These calculated values have been blurred a little, so none is exact

We ran approximate r2SCAN on C on interstitial sites, q = +4 in HfZrO4 (Pc) (ordered ferroelectric) and found that its diffusion barrier (along [1 0 0]) is 0.79 eV.